junction between Al0.125Ga0.875As0.875Sb0.125 and ZnS0.125Se0.875, pseudomorphic on AlP0.6875Sb0.3125(001) / ML-HSE06 + spin-orbit coupling (remark: this method failed a lab check) / electron barrier from the first layer into the second: 0.05 eV
In0.25Al0.75As/In0.875Ga0.125P on InP(001) / ML-HSE06 + spin-orbit coupling (remark: this method failed a lab check) / electron barrier from the first layer into the second: -0.51 eV
junction between In0.6875Al0.3125P and Zn0.75Mg0.25S0.3125Te0.6875, pseudomorphic on In0.6875Al0.3125P(001) / ML-HSE06 + spin-orbit coupling (remark: this method failed a lab check) / electron barrier from the first layer into the second: 0.20 eV
junction between GaAs0.875Sb0.125 and In0.5Al0.5P, pseudomorphic on Ge(001) / ML-HSE06 + spin-orbit coupling (remark: this method failed a lab check) / electron barrier from the first layer into the second: 0.16 eV
In0.1875Ga0.8125As0.3125P0.6875/AlAs0.5P0.5 on Al0.75Ga0.25P(001) / ML-HSE06 + spin-orbit coupling (remark: this method failed a lab check) / electron barrier from the first layer into the second: -0.50 eV
junction between In0.75Al0.25P and GaAs0.875P0.125, pseudomorphic on InP(110) / ML-HSE06 + spin-orbit coupling (remark: this method failed a lab check) / electron barrier from the first layer into the second: -0.47 eV
junction between In0.9375Ga0.0625As and In0.25Al0.75As0.1875Sb0.8125, pseudomorphic on In0.875Al0.125As(001) / ML-HSE06 + spin-orbit coupling (remark: this method failed a lab check) / electron barrier from the first layer into the second: 1.33 eV
Ge/MgS0.4375Se0.5625 on Ge(110) / ML-HSE06 + spin-orbit coupling (remark: this method failed a lab check) / electron barrier from the first layer into the second: 0.42 eV
AlSb/AlAs on Al0.1875Ga0.8125Sb(001) / ML-HSE06 + spin-orbit coupling (remark: this method failed a lab check) / electron barrier from the first layer into the second: -0.68 eV
In0.375Al0.5625Ga0.0625P/In0.25Al0.625Ga0.125P on GaAs(001) / ML-HSE06 + spin-orbit coupling (remark: this method failed a lab check) / electron barrier from the first layer into the second: -0.09 eV
In0.125Ga0.875As/AlP0.5Sb0.5 on GaAs(001) / ML-HSE06 + spin-orbit coupling (remark: this method failed a lab check) / electron barrier from the first layer into the second: 0.10 eV
Al0.5625Ga0.4375P/AlAs0.125P0.875 on GaP(001) / ML-HSE06 + spin-orbit coupling (remark: this method failed a lab check) / electron barrier from the first layer into the second: -0.28 eV
junction between In0.1875Al0.8125As0.6875Sb0.3125 and AlAs0.25Sb0.75, pseudomorphic on In0.25Al0.75Sb(001) / ML-HSE06 + spin-orbit coupling (remark: this method failed a lab check) / electron barrier from the first layer into the second: 0.21 eV
GaAs0.75Sb0.25/AlAs0.3125Sb0.6875 on InSb(110) / ML-HSE06 + spin-orbit coupling (remark: this method failed a lab check) / electron barrier from the first layer into the second: 1.26 eV
junction between Mg0.25Zn0.75O and In0.0625Ga0.9375N, pseudomorphic on GaN(0001) / ML-HSE06 + spin-orbit coupling (remark: this method failed a lab check) / electron barrier from the first layer into the second: -0.17 eV
junction between In0.125Ga0.875As and Al0.0625Ga0.9375P0.625Sb0.375, pseudomorphic on MgS(110) / ML-HSE06 + spin-orbit coupling (remark: this method failed a lab check) / electron barrier from the first layer into the second: 0.34 eV
junction between ZnSe0.625Te0.375 and In0.5Al0.1875Ga0.3125As, pseudomorphic on InP(001) / ML-HSE06 + spin-orbit coupling (remark: this method failed a lab check) / electron barrier from the first layer into the second: -0.59 eV
junction between Al0.125Ga0.875N and In0.1875Al0.8125N, pseudomorphic on AlN(0001) / ML-HSE06 + spin-orbit coupling (remark: this method failed a lab check) / electron barrier from the first layer into the second: 0.07 eV
junction between Si0.09375Ge0.90625 and In0.625Ga0.375P, pseudomorphic on InAs(001) / ML-HSE06 + spin-orbit coupling (remark: this method failed a lab check) / electron barrier from the first layer into the second: 0.36 eV
Zn0.875Mg0.125Se0.6875Te0.3125/MgSe on GaP(001) / ML-HSE06 + spin-orbit coupling (remark: this method failed a lab check) / electron barrier from the first layer into the second: -0.02 eV
junction between Zn0.0625Cd0.9375Se and In0.9375Al0.0625As0.875Sb0.125, pseudomorphic on GaSb(110) / ML-HSE06 + spin-orbit coupling (remark: this method failed a lab check) / electron barrier from the first layer into the second: -0.21 eV
junction between In0.125Al0.8125Ga0.0625As0.125P0.875 and In0.125Ga0.875As, pseudomorphic on GaAs(110) / ML-HSE06 + spin-orbit coupling (remark: this method failed a lab check) / electron barrier from the first layer into the second: -0.10 eV
junction between In0.1875Al0.8125As and InAs, pseudomorphic on InP(001) / ML-HSE06 + spin-orbit coupling (remark: this method failed a lab check) / electron barrier from the first layer into the second: -0.95 eV
junction between Si0.25Ge0.75 and Si0.71875Ge0.15625Sn0.125, pseudomorphic on Si0.25Ge0.75(001) / ML-HSE06 + spin-orbit coupling (remark: this method failed a lab check) / electron barrier from the first layer into the second: -0.29 eV
junction between In0.6875Al0.3125As0.6875Sb0.3125 and In0.25Al0.75As, pseudomorphic on GaSb(001) / ML-HSE06 + spin-orbit coupling (remark: this method failed a lab check) / electron barrier from the first layer into the second: 0.41 eV
In0.5Al0.5P/In0.5Al0.5As0.875Sb0.125 on In0.25Ga0.75As(110) / ML-HSE06 + spin-orbit coupling (remark: this method failed a lab check) / electron barrier from the first layer into the second: -0.13 eV
junction between In0.0625Ga0.9375As0.75Sb0.25 and Hg0.1875Zn0.5625Mg0.25Se, pseudomorphic on InP(001) / ML-HSE06 + spin-orbit coupling (remark: this method failed a lab check) / electron barrier from the first layer into the second: 0.07 eV
junction between GaAs0.875P0.125 and Al0.8125Ga0.1875As0.8125P0.1875, pseudomorphic on AlP(110) / ML-HSE06 + spin-orbit coupling (remark: this method failed a lab check) / electron barrier from the first layer into the second: -0.38 eV
junction between GaAs0.875P0.125 and In0.125Ga0.875P, pseudomorphic on GaP(001) / ML-HSE06 + spin-orbit coupling (remark: this method failed a lab check) / electron barrier from the first layer into the second: 0.01 eV
junction between In0.3125Al0.6875P and GaAs0.3125P0.6875, pseudomorphic on AlP(001) / ML-HSE06 + spin-orbit coupling (remark: this method failed a lab check) / electron barrier from the first layer into the second: 0.47 eV
junction between InAs and In0.375Al0.5Ga0.125As0.5Sb0.5, pseudomorphic on GaSb(001) / ML-HSE06 + spin-orbit coupling (remark: this method failed a lab check) / electron barrier from the first layer into the second: 0.89 eV
junction between In0.1875Ga0.8125As and In0.1875Al0.8125As0.5625Sb0.4375, pseudomorphic on GaAs(001) / ML-HSE06 + spin-orbit coupling (remark: this method failed a lab check) / electron barrier from the first layer into the second: 0.27 eV